Machine-learning estimates, not calculations

| Formula | Theory | Remark | W_sep [J m-2] |
|---|---|---|---|
| Fm-3m K2SiF6(111) on Fm-3m NaCl(100) | ML-predicted r2SCAN+rVV10 | - | 0.21 |
| Sn(100)/HfS2(0001) stack | ML-predicted r2SCAN+rVV10 | this method failed a lab check: work of separation | 0.48 |
| Cr(110)/M′-fergusonite-type YTaO4(010) | ML-predicted r2SCAN+rVV10 | this method failed a lab check: a work of adhesion's change between two substrates | 1.48 |
| Ti(10-10)/PdCoO2(01-15) stack | ML-predicted r2SCAN+rVV10 | - | 5.7 |
| Os(0001) on LiCl(110) (rock salt structure) | ML-predicted r2SCAN+rVV10 | this method failed a lab check: a work of adhesion's change between two substrates | 0.66 |
| Th(111)/Rh(110) stack | ML-predicted r2SCAN+rVV10 | - | 5.3 |
| I4/mmm Ba2PbO4(001) on P4/nmm BaZrN2(001) | ML-predicted r2SCAN+rVV10 | - | 1.59 |
| LaZn(110)/TiSi2(021) (Cmcm) stack | ML-predicted r2SCAN+rVV10 | - | 2.51 |
| TiIr3(100)/TmMg(100) stack | ML-predicted r2SCAN+rVV10 | - | 4.73 |
| Ti(10-10)/Cr2AlC(0001) stack | ML-predicted r2SCAN+rVV10 | - | 5.1 |
| Ti3Al(0001)/MgAl2Se4(0001) stack | ML-predicted r2SCAN+rVV10 | this method failed a lab check: work of separation | 0.75 |
| ThNiSn(110)/TiPtGe(110) stack | ML-predicted r2SCAN+rVV10 | - | 2.66 |
| Cu(110)/Ta2Se3(10-1) stack | ML-predicted r2SCAN+rVV10 | - | 1.27 |
| P4/mbm Ta3B2(100) on I41/amd HfSiO4(100) | ML-predicted r2SCAN+rVV10 | this method failed a lab check: work of separation | 1.95 |
| FeNi3(100)/Rb2CaH4(001) stack | ML-predicted r2SCAN+rVV10 | this method failed a lab check: work of separation | 0.74 |
| LaRu2(100)/CaAg(001) stack | ML-predicted r2SCAN+rVV10 | - | 2.15 |